Estimates, from a fitted model

Columns: ML-estimated bandgap [eV]; ML-estimated room-temperature thermal conductivity [W/(cm K)]; ML-estimated compression modulus [GPa]; ML-estimated Debye characteristic temperature [kelvin]; ML-estimated formation enthalpy [eV/atom]
NaMgN (space group Fm$\bar{3}$m): 2.17, 0.070, 77, 600, -0.54
Na$_{2}$Zr$_{1.86}$Ti$_{1.14}$O$_{7}$: 3.82, 0.0233, 116, 530, -3.20
KCaCO3Cl: 6.49, 0.0209, 44.9, 370, -2.40
Si$_{26}$Mn$_{14.4}$Fe$_{0.6}$: 0.67, 0.072, 155, 710, -0.29
Ag$_{2}$HgSiTe$_{4}$: 0.90, 0.00498, 39.4, 150, -0.14
Sr$_{2}$AlAsS$_{5}$: 2.76, 0.0096, 43.5, 290, -1.52
Sm$_{3}$Fe$_{5}$O$_{12}$ (space group Ia$\bar{3}$d): 1.95, 0.051, 157, 500, -2.55
Fe$_{1.75}$Cr$_{0.25}$TeO$_{6}$ (space group P4$_{2}$/mnm): 2.29, 0.119, 202, 580, -1.54
Hf2Bi2Te7: 0.20, 0.0092, 32.9, 160, -0.58
CdSe0.94S0.06: 1.74, 0.0441, 54, 180, -0.73
BaLi2SiS4: 4.22, 0.0195, 44.6, 310, -1.64
Cs$_{2.9}$Rb$_{0.1}$Mo$_{2}$P$_{3}$S$_{12}$: 1.84, 0.0111, 16.4, 180, -0.86
MgTa$_{1.92}$Sb$_{0.08}$O$_{6}$: 4.23, 0.058, 203, 530, -3.07
LaBiO$_{2}$Br: 2.78, 0.0120, 62, 230, -2.44
CuIO$_{2}$Sb: 1.84, 0.0138, 36.0, 200, -0.96
NaBeN: 2.34, 0.107, 73, 660, -0.75
Al$_{2}$Cd$_{4}$HgTe$_{8}$: 1.56, 0.0076, 34.0, 160, -0.49
Sr2LaGaS5: 3.16, 0.0105, 53, 280, -2.04
HoBSb$_{2}$O$_{8}$: 3.57, 0.0485, 138, 430, -2.37
Ga1.94Cu0.06O3: 4.52, 0.106, 189, 560, -2.22
Hf$_{1.17}$Ti$_{0.83}$O$_{4}$: 3.57, 0.0385, 172, 510, -3.57
Sn0.8Co0.2O2: 2.96, 0.133, 203, 520, -1.81
K$_{0.96}$Cs$_{0.04}$I (space group Fm$\bar{3}$m): 6.00, 0.0197, 12.0, 130, -1.70
Ba$_{2}$Zn$_{0.2}$B$_{1.98}$Yb$_{0.02}$S$_{5.2}$: 3.15, 0.0104, 34.7, 240, -1.45
Ge$_{3}$O$_{8}$P$_{0.12}$V$_{1.88}$: 2.09, 0.052, 100, 470, -2.13
CaZrO$_{0.22}$S$_{2.78}$: 2.25, 0.0151, 77, 350, -2.14
CaS$_{0.95}$Te$_{0.05}$: 4.33, 0.094, 62, 420, -2.45
BaGeSe$_{3}$: 1.96, 0.0071, 27.8, 180, -1.22
HgOBr: 2.39, 0.0086, 30.9, 130, -0.43
Cd$_{0.1}$Hg$_{0.9}$Te: 0.15, 0.0093, 43.6, 140, -0.20
CeAl$_{0.1}$B$_{0.9}$S$_{3}$: 2.37, 0.0153, 60, 300, -1.56
CsBaF$_{3}$: 9.84, 0.0155, 36.6, 220, -3.64